Estimates for ideal, clean interfaces

Fm3̄m Ag(111)/Fm3̄m NaF(100) interface; ML-r²SCAN+rVV10 (remark: this method failed a lab check: work of separation); work of separation (WoS): 0.37 J m-2
P6̄2m CaAgP(0001)/R3̄m MgAl₂Se₄(0001) interface; ML-r²SCAN+rVV10; work of separation (WoS): 0.36 J m-2
Pnnm NiSb₂(101)/R3m Ga₃PO₇(112̄0) interface; ML-r²SCAN+rVV10 (remark: this method failed a lab check: work of separation); work of separation (WoS): 1.5 J m-2
Cmcm ZrSi(001)/Cmcm Ta₃N₅(001) interface; ML-r²SCAN+rVV10 (remark: this method failed a lab check: work of separation); work of separation (WoS): 3.28 J m-2
P-4m2 Si3Ge(110) [diamond structure (100)] on Fd-3m CoAl2O4(100); ML-r²SCAN+rVV10; work of separation (WoS): 2.44 J m-2
R3̄m PtCoO₂(0001)/Pm3̄m KZnF₃(100) interface; ML-r²SCAN+rVV10 (remark: this method failed a lab check: work of separation); work of separation (WoS): 1.91 J m-2
Im3̄m W(110)/Pm3̄m TlBr(110) interface; ML-r²SCAN+rVV10 (remark: this method failed a lab check: work of separation); work of separation (WoS): 1.13 J m-2
Pm3̄m TiTc(110)/Fm3̄m PbSe(100) interface; ML-r²SCAN+rVV10 (remark: this method failed a lab check: work of separation); work of separation (WoS): 2.37 J m-2
C2/m Gd3BiO3(100) on Pa-3 RuS2(100); ML-r²SCAN+rVV10; work of separation (WoS): 1.45 J m-2
P6̄m2 WN(101̄0)/Fm3̄m PbTe(100) interface; ML-r²SCAN+rVV10 (remark: this method failed a lab check: work of separation); work of separation (WoS): 0.52 J m-2
P6₃/mmc MnBi(101̄0)/P6₃/mmc BaAgP(101̄2) interface; ML-r²SCAN+rVV10 (remark: this method failed a lab check: work of separation); work of separation (WoS): 1.08 J m-2
Pm3̄m Sc₃InN(110)/I4̄2d CuAlS₂(110) interface; ML-r²SCAN+rVV10 (remark: this method failed a lab check: work of separation); work of separation (WoS): 1.87 J m-2
Cu(111)/TiSi₂(111) (C54 structure) stack; ML-r²SCAN+rVV10 (remark: this method has passed no lab check, and failed one on pairs that react); interfacial cleavage energy: 2.81 J m-2
TiN(001) on Nb2O5(110) (B-type pentoxide structure); ML-r²SCAN+rVV10 (remark: this method failed a lab check: a work of adhesion's change between two substrates); interfacial cleavage energy: 1.36 J m-2
Fm3̄m AcH₂(110)/Pm3̄m HoRh(110) interface; ML-r²SCAN+rVV10; work of separation (WoS): 1.7 J m-2
P4/mcc NbTe4(110) on Pbam Ca2SnO4(101); ML-r²SCAN+rVV10 (remark: this method failed a lab check: work of separation); work of separation (WoS): 0.63 J m-2
P63/mmc Ru(0001) on P42/mnm Ti2N(111); ML-r²SCAN+rVV10; work of separation (WoS): 4.8 J m-2
Im3̄m Ra(110)/P4₂/nmc ZrO₂(001) interface; ML-r²SCAN+rVV10 (remark: this method failed a lab check: work of separation); work of separation (WoS): 0.94 J m-2
Fd3̄m Pd₁₃Te₃(100)/Fm3̄m ScSe(100) interface; ML-r²SCAN+rVV10; work of separation (WoS): 2.35 J m-2
I4₁md TaAs(101)/Ibam Ti₆Ge₅(011) interface; ML-r²SCAN+rVV10; work of separation (WoS): 2.96 J m-2
Sn(100) on Nb2O5(110) (B-type pentoxide structure); ML-r²SCAN+rVV10 (remark: this method failed a lab check: a work of adhesion's change between two substrates); interfacial cleavage energy: 0.59 J m-2
Fm3̄m Pt(111)/Pnma BaBr₂(001) interface; ML-r²SCAN+rVV10 (remark: this method failed a lab check: work of separation); work of separation (WoS): 0.82 J m-2
Fm-3m LaH2(111) on P63/mmc TaS2(0001); ML-r²SCAN+rVV10; work of separation (WoS): 2.28 J m-2
Fm3̄m Co₂MnSn(100)/Pm3̄m LaB₆(111) interface; ML-r²SCAN+rVV10; work of separation (WoS): 3.07 J m-2